However they are worded, all statements below give machine-learned estimates of the named method's results, not calculations or measurements. Some random noise has been added.

Using ML-predicted r2SCAN, we find that the work of separation (relaxed, with the impurity staying on whichever surface gives the lower energy) for the Sn(100)/Ga-ended 211 MAX-type Ti2GaC(0001) boundary decorated with 1.4e15 atoms/cm² of F (remark: not checked against measurements) is 0.6 J/m2.
As for an overlayer of Al3Sc(111) on 4H-type SiC(11-20) with N at 5.6 atoms per nm² at the buried interface (remark: not checked against measurements), the relaxed work of adhesion with ML-predicted r2SCAN comes out at 2.8 J/m2.
The ML-predicted r2SCAN+rVV10 functional places the work of separation (relaxed separated slabs minus the joined interface, per unit area, with the impurity on its preferred side) for the interface between Ag(111) and LaOBr(001) (matlockite structure) containing 13.4 atoms/nm² of S (remark: this method failed a lab check: a work of adhesion's change between two substrates) at 0.63 J/m².
Modelling Pt(111) on La2O3(0001) (A-type sesquioxide structure) with 6.4 O atoms per square nanometre between them (remark: not checked against measurements) with ML-predicted r2SCAN, one finds that the interfacial work of separation is 1.2 J/m².
Here the relaxed film-substrate work of separation for Co(0001)/CeO2(111) (fluorite structure) with B impurities at 1.0e15 cm⁻² between film and substrate (remark: not checked against measurements) is given by ML-predicted r2SCAN as about 2.22 J/m².
ML-predicted r2SCAN+rVV10 predicts the relaxed work of separation for NiAl(110) on α-MoB-type WB(112) with 8.7e14 atoms/cm² of O where the two meet (remark: this method has passed no lab check, and failed one on pairs that react) to be about 1.0 J/m².
ML-predicted r2SCAN predicts the relaxed work of separation (impurity left on the energetically preferred surface) for the Pt(111)/RuO2(110) (rutile structure) boundary decorated with an amount of H equivalent to 0.42 ML (remark: not checked against measurements) to be 1.2 J/m2.
For Re(0001) in contact with Pb-ended tetragonal perovskite-type PbTiO3(100) across an interface containing 6.1e14 atoms/cm² of N (remark: this method failed a lab check: a work of adhesion's change between two substrates), the ML-predicted r2SCAN+rVV10 relaxed interfacial work of separation is 0.8 J/m2.
The ML-predicted r2SCAN+rVV10 interfacial work of separation for the Bi(0001)/ζ-Fe2N-type Mo2C(111) junction incorporating 5.4e14 atoms/cm² of N (remark: this method has passed no lab check, and failed one on pairs that react) is 0.7 J/m2.
ML-predicted r2SCAN+rVV10 puts the work of separation after relaxation for the Cd(0001)-on-B-ended AlB2(0001) (aluminium diboride structure) interface carrying F at an areal density of 1.8 nm^-2 (remark: this method has passed no lab check, and failed one on pairs that react) at 0.8 J/m².
